Estimates from a network trained on simulations for possibly hypothetical materials (not first-principles results)

ML-r2SCAN gives ScY2Zn [I4mm] a bulk-to-shear modulus ratio of 1.58.
ML-r2SCAN predicts that Pt2RhSn3Y3 [P-62m] has a bulk-to-shear modulus ratio of 2.16.
ML-r2SCAN gives Ca5Pt2Al [I4/mcm] a bulk-to-shear modulus ratio of 1.89.
ML-r2SCAN predicts that LiFe5C9 [P4/nmm] has a bulk-to-shear modulus ratio of 1.80.
ML-r2SCAN+rVV10 gives Ca3B2As4 [Pnnm] a bulk-to-shear modulus ratio of 1.67.
ML-r2SCAN gives Al3Au8Ba28Mg21Pd2 [Pnma] a bulk-to-shear modulus ratio of 1.92.
ML-r2SCAN predicts that Al2Co2GaNiZr3 [Amm2] has a bulk-to-shear modulus ratio of 2.05.
ML-r2SCAN gives MgMn2S4 [P2/m] a bulk-to-shear modulus ratio of 1.56.
ML-r2SCAN+rVV10 predicts that Mg3MnS2Si [R3m] has a bulk-to-shear modulus ratio of 1.82.
ML-r2SCAN predicts that AlNScTi [P-3m1] has a bulk-to-shear modulus ratio of 1.30.
ML-r2SCAN+U predicts that RaCo2Si2O7 [C2/c] has a bulk-to-shear modulus ratio of 2.22.
ML-r2SCAN gives Ir2RhSc3Sn3 [P-62m] a bulk-to-shear modulus ratio of 2.40.